A fitted model's guesses for possibly hypothetical materials (not calculations):

Crystal & Method & Remark & Vth change [V] \\
\hline
a-SiO$_{2}$/a-HfO$_{2}$ heterostructure with a ternary oxide interlayer of 75 cation% Ho and 25 cation% W & ML-r²SCAN & a learned potential made the glass; this method failed a lab check; the HfO2 is largely crystalline & -0.231 \\
amorphous SiO2/HfO2 with an oxide layer of 75% Ti and 25% Zr & ML-r²SCAN & a learned potential made the glass; this method failed a lab check; the HfO2 is largely crystalline & -0.066 \\
stack with a mixed oxide of rubidium (50%) and zirconium (50%) between amorphous SiO$_{2}$ and amorphous HfO$_{2}$ at a coverage of 3.6×10¹⁴ cations/cm² & ML-r²SCAN & a learned potential made the glass; this method failed a lab check; the HfO2 is largely crystalline & -1.154 \\
a-SiO$_{2}$/a-HfO$_{2}$ heterostructure with a ternary oxide interlayer of 75 cation% Eu and 25 cation% Pm & ML-r²SCAN & a learned potential made the glass; this method failed a lab check; the HfO2 is largely crystalline & -0.440 \\